## Sr-ended orthorhombic perovskite-structured SrSnO3(010) covered by Rh(001)
ML-r²SCAN+rVV10 with HSE06 band edges results
n-type SBH: 0.63 eV

## scheelite-structured CaWO4(112) covered by Ce(001)
ML-r²SCAN+rVV10 with HSE06 band edges results
n-type SBH: 0.80 eV

## wurtzite-structured AlN(10−10) covered by Pd(001)
ML-r²SCAN+rVV10 with HSE06 band edges results
n-type SBH: 3.61 eV

## CuZn(110) on BaSO4(100) (baryte structure)
ML-r²SCAN+rVV10 with HSE06 band edges results
n-type SBH: 3.32 eV

## wurtzite-structured GaN(10−10) covered by CuZn(110)
ML-r²SCAN+rVV10 with HSE06 band edges results
n-type SBH: 1.47 eV

## paratellurite-structured TeO2(101) covered by Pb(111)
ML-r²SCAN+rVV10 with HSE06 band edges results
n-type SBH: 1.38 eV

## wurtzite-structured AlN(10−10) covered by Ag(001)
ML-r²SCAN+rVV10 with HSE06 band edges results
n-type SBH: 3.14 eV

## wurtzite-structured ZnO(10−10) covered by Co(0001)
ML-r²SCAN+rVV10 with HSE06 band edges results
n-type SBH: 0.14 eV

## fluorite-structured CdF2(110) covered by CuZn(110)
ML-r²SCAN+rVV10 with HSE06 band edges results
n-type SBH: 0.55 eV

## rock salt-structured LiCl(001) covered by Pt(111)
ML-r²SCAN+rVV10 with HSE06 band edges results
n-type SBH: 4.85 eV

## β-YF3-structured YF3(111) covered by Cr(110)
ML-r²SCAN+rVV10 with HSE06 band edges results
n-type SBH: 3.52 eV

## scheelite-structured BaWO4(101) covered by Os(0001)
ML-r²SCAN+rVV10 with HSE06 band edges results
n-type SBH: 2.52 eV

## Nb(110) on Ti-ended CaTiO3(010) (orthorhombic perovskite structure)
ML-r²SCAN+rVV10 with HSE06 band edges results
n-type SBH: 0.25 eV

## fluorite-structured PbF2(111) covered by Ag(001)
ML-r²SCAN+rVV10 with HSE06 band edges results
n-type SBH: 2.08 eV

## fluorite-structured ThO2(111) covered by Au(111)
ML-r²SCAN+rVV10 with HSE06 band edges results
n-type SBH: 3.35 eV

## rock salt-structured NaCl(110) covered by Pt(001)
ML-r²SCAN+rVV10 with HSE06 band edges results
n-type SBH: 3.14 eV

## Si-ended X1 oxyorthosilicate-structured La2SiO5(010) covered by V(110)
ML-r²SCAN+rVV10 with HSE06 band edges results
n-type SBH: 1.66 eV

## In2O3(11−20) (corundum type) covered by RuAl(110)
ML-r²SCAN+rVV10 with HSE06 band edges results
n-type SBH: -0.59 eV

## Si3N4(10−10) (α-silicon nitride type) covered by Cu(001)
ML-r²SCAN+rVV10 with HSE06 band edges results
n-type SBH: 4.03 eV

## fluorite-structured SrF2(111) covered by Zn(0001)
ML-r²SCAN+rVV10 with HSE06 band edges results
n-type SBH: 3.39 eV

## rock salt-structured MgO(110) covered by CuPd(110)
ML-r²SCAN+rVV10 with HSE06 band edges results
n-type SBH: 3.47 eV

## rock salt-structured NaF(110) covered by Cu(111)
ML-r²SCAN+rVV10 with HSE06 band edges results
n-type SBH: 3.72 eV

## Ni(111) on ZnAl2O4(001) (spinel structure)
ML-r²SCAN+rVV10 with HSE06 band edges results
n-type SBH: 2.71 eV

## Ru(0001) on SrO-ended SrTiO3(001) (cubic perovskite structure)
ML-r²SCAN+rVV10 with HSE06 band edges results
n-type SBH: 1.31 eV

## X1 oxyorthosilicate-structured La2SiO5(100) covered by In(101)
ML-r²SCAN+rVV10 with HSE06 band edges results
n-type SBH: 2.25 eV

## γ-LiAlO2-structured LiAlO2(100) covered by Zn(0001)
ML-r²SCAN+rVV10 with HSE06 band edges results
n-type SBH: 2.31 eV

## rutile-structured SnO2(110) covered by Ce(001)
ML-r²SCAN+rVV10 with HSE06 band edges results
n-type SBH: -0.60 eV

## rock salt-structured BaO(110) covered by Pb(111)
ML-r²SCAN+rVV10 with HSE06 band edges results
n-type SBH: 0.63 eV

## ZrO2(−111) (baddeleyite type) covered by TiN(001)
ML-r²SCAN+rVV10 with HSE06 band edges results
n-type SBH: 0.95 eV

## Tl(0001) on Al2SiO5(101) (andalusite structure)
ML-r²SCAN+rVV10 with HSE06 band edges results
n-type SBH: 2.28 eV

## matlockite-structured BiOCl(001) covered by Pd(111)
ML-r²SCAN+rVV10 with HSE06 band edges results
n-type SBH: 0.20 eV

## SnO2-ended cubic perovskite-structured BaSnO3(001) covered by Sb(0001)
ML-r²SCAN+rVV10 with HSE06 band edges results
n-type SBH: 0.13 eV